Estimates, from a fitted model

For each compound: ML-estimated formation enthalpy [eV/atom]; ML-estimated incompressibility [gigapascals]; ML-estimated thermal conductivity λ [W/(m K)]
Nd4As3NO16 is -2.56 122 3.16
Ag8SiSe6 is -0.23 48.0 0.247
Ga1.41In0.59O3 is -2.15 175 10.5
Na1.9Li0.1O is -1.48 52 5.1
K2.9Na0.1CeP2O8 is -2.94 64 2.07
Mg2B11 is -0.17 162 19.3
NiPd2 is -0.04 184 94
AgSmF4 is -3.23 83 1.26
Na2HfZn is 0.03 24.8 21.2
Zr1.007S1.4O0.6 is -2.39 110 4.32
Gd2GaFe3 is -0.28 86 7.3
Mg3O2 is -2.33 114 28.0
HNO3 is -0.43 13.5 2.07
MgSnO3 is -2.44 163 11.5
Cs3K(TeO4)2 is -1.67 28.1 1.11
Cu8SnTe6 is -0.17 53 1.09